Approximate values from a learned model for known or invented materials

Calculations on CaY2HfSe6 (P1) (at 300 K) with ML-DFT-r2SCAN yield a phonon thermal conductivity of the isotopically pure crystal of 2.2 W/m·K. Calculations on Ca3GeCl8 (R-3m) with ML-r2SCAN+rVV10 yield a direction-averaged phonon thermal conductivity of the isotopically pure crystal at 300 K from the Boltzmann transport equation with r2SCAN of 1.5 W/m·K. With ML-r2SCAN+U+rVV10, we obtain for CsCrBr3 (P63/mmc) (at 300 K) a phonon thermal conductivity of the isotopically pure crystal of 0.8 W/m·K. Calculations on ErAl4Mo3IO16 (P-3m1, no. 164) with ML-DFT-r2SCAN yield a direction-averaged phonon thermal conductivity of the isotopically pure crystal at 300 K from the Boltzmann transport equation with r2SCAN of 3 W/m·K. With ML-DFT-r2SCAN, we obtain for Mn3Si2Se6 (P-31c) (at 300 K) a phonon thermal conductivity of the isotopically pure crystal of 1.5 W/m·K. Calculations on Nd4TiSn3O14 (R-3m, no. 166) with ML-DFT-r2SCAN yield a direction-averaged phonon thermal conductivity of the isotopically pure crystal at 300 K from the Boltzmann transport equation with r2SCAN of 3.0 W/m·K. With ML-DFT-r2SCAN, we obtain for Na3LaSb2 (Ibam, no. 72) (temperature: 300) a direction-averaged phonon thermal conductivity of the isotopically pure crystal at 300 K from the Boltzmann transport equation with r2SCAN of 1.1 W/m·K. With ML-DFT-r2SCAN, we obtain for Lu3O4F (R-3m, no. 166) (temperature: 300) a direction-averaged phonon thermal conductivity of the isotopically pure crystal at 300 K from the Boltzmann transport equation with r2SCAN of 2.8 W/m·K.